Q: What does ML-r²SCAN shifted to the HSE06 gap give for MnBaF₄ (space group I4/mcm, tetragonal)?
A: The ordinary refractive index at 589 nm is 1.50.

Q: What does ML-r²SCAN+U shifted to the HSE06 gap give for SrMo₄O₁₆P₂ (space group I4̄2m, tetragonal)?
A: The ordinary refractive index at 589 nm is 2.10.

Task: estimate the ML-r²SCAN shifted to the HSE06 gap+SOC result for Bi₃Cs₄Te₈As₃ (space group P6̄m2, hexagonal).
Answer: ordinary refractive index at 589 nm 4.07

Q: What does ML-r²SCAN shifted to the HSE06 gap give for Ni₄Zr₃Sb₂P₂ (space group I4̄2m, tetragonal)?
A: The ordinary refractive index at 589 nm is 4.83.

Q: What does ML-r²SCAN shifted to the HSE06 gap+SOC give for BiMn₄Se₂I (space group I4/mmm, tetragonal)?
A: The ordinary refractive index at 589 nm is 3.46.

Task: estimate the ML-r²SCAN+rVV10 shifted to the HSE06 gap result for PbRb₂At₂Cl₂ (space group I4/mmm, tetragonal).
Answer: ordinary refractive index at 589 nm 2.13

Task: estimate the ML-r²SCAN+U shifted to the HSE06 gap result for GaMn2O4 (space group I41/amd).
Answer: ordinary refractive index at 589 nm 2.24

Q: What does ML-r²SCAN+rVV10 shifted to the HSE06 gap give for Rb3Hg2I9 (space group P63/mmc)?
A: The ordinary refractive index at 589 nm is 2.38.

Q: What does ML-r²SCAN shifted to the HSE06 gap+SOC give for KPaP2 (space group R-3m)?
A: The ordinary refractive index at 589 nm is 4.26.

Q: What does ML-r²SCAN+rVV10 shifted to the HSE06 gap give for BaNa₂C₂O₆ (space group P3̄, trigonal)?
A: The ordinary refractive index at 589 nm is 1.64.

Q: What does ML-r²SCAN+rVV10 shifted to the HSE06 gap give for Sr₇Na₂BaSb₄S₂O (space group P4/mmm, tetragonal)?
A: The ordinary refractive index at 589 nm is 3.11.

Q: What does ML-r²SCAN shifted to the HSE06 gap give for CoTi₂Mg₄Ge₆AsS₁₇ (space group R3̄m, rhombohedral)?
A: The ordinary refractive index at 589 nm is 3.31.

Task: estimate the ML-r²SCAN+rVV10 shifted to the HSE06 gap result for YAlO₂Br₂ (space group P4mm, tetragonal).
Answer: ordinary refractive index at 589 nm 1.97

Task: estimate the ML-r²SCAN+rVV10 shifted to the HSE06 gap result for GeBiSbSe₄ (space group R3̄m, rhombohedral).
Answer: ordinary refractive index at 589 nm 5.98

Q: What does ML-r²SCAN+rVV10 shifted to the HSE06 gap give for K4In3Ga9S16 (space group P63mc)?
A: The ordinary refractive index at 589 nm is 2.47.

Task: estimate the ML-r²SCAN shifted to the HSE06 gap result for Cu₂Mg₂Ca₃P₄ (space group P3̄m1, trigonal).
Answer: ordinary refractive index at 589 nm 3.54

Q: What does ML-r²SCAN+rVV10 shifted to the HSE06 gap give for Rb3Bi2Cl9 (space group P321)?
A: The ordinary refractive index at 589 nm is 1.95.

Task: estimate the ML-r²SCAN shifted to the HSE06 gap+SOC result for PbTi4O9 (space group P321).
Answer: ordinary refractive index at 589 nm 2.45

Q: What does ML-r²SCAN shifted to the HSE06 gap give for PbSr₄O₅ (space group I4, tetragonal)?
A: The ordinary refractive index at 589 nm is 2.11.

Q: What does ML-r²SCAN+rVV10 shifted to the HSE06 gap give for CsC₂Cl₅ (space group I4/mcm, tetragonal)?
A: The ordinary refractive index at 589 nm is 1.79.

Q: What does ML-r²SCAN shifted to the HSE06 gap+SOC give for SnAs₄Te₇ (space group P3̄m1, trigonal)?
A: The ordinary refractive index at 589 nm is 3.95.

Q: What does ML-r²SCAN+rVV10 shifted to the HSE06 gap give for C12H30I2O7 (space group R3)?
A: The ordinary refractive index at 589 nm is 1.68.

Task: estimate the ML-r²SCAN+rVV10 shifted to the HSE06 gap result for K₂TeCl₆ (space group P4/mnc, tetragonal).
Answer: ordinary refractive index at 589 nm 2.08

Task: estimate the ML-r²SCAN shifted to the HSE06 gap result for NbRbO₃ (space group R3c, rhombohedral).
Answer: ordinary refractive index at 589 nm 2.21